Estimates, from a fitted model

Each compound, then its ML-estimated longitudinal sound velocity [mm/μs]
MgZnNi2Sb2 | 4.7
CaPIr3 | 4.7
Be2Si0.6Ge0.4O4 | 10
Cr2CSe | 5.7
Sr2ZnAs2 | 4.2
Ti0.5Cu2Ge0.5Se3 | 3.9
HfNi0.96Co0.04Sb | 4.5
TiFeSb | 5.2
CsK2As | 2.7
Li2Ga0.32Si0.68Se3 | 3.8
Hf2AlC0.34N0.66 | 5.4
Lu9.01PdCd3.99 (P63/mmc) | 3.3
HoTi2Si4 | 7.0
Na2EuHoS4 | 4.3
ZrSbRu | 5.1
ZnZrN2 | 6.9
HoAgSe2 | 3.5
Zr0.952Hf0.168Sb0.9Ir0.98 | 4.7
Ag2S0.96Se0.04 | 3.1
Mg3Al2Sn3O12 | 7.2
AgLaSe2 | 3.6
SnRuGe4 (Pbam, no. 55) | 4.8
Gd5Zr3Ni16Bi12 | 3.7
ZrScCo | 4.7
TmPS4 | 4.2
SrZn(SiO3)2 | 6.4
Mn2ZrC10Cl2O10 | 5.2
PrAs3Ru | 4.8
Mg1.9Cd0.1Si0.44Sn0.55Bi0.01 (Fm-3m) | 5.5
AlSb3Zr5 (P63/mcm, no. 193) | 5.2
Ni4Sb7.96Sn4.04 | 4.1
LuTlS2 | 3.4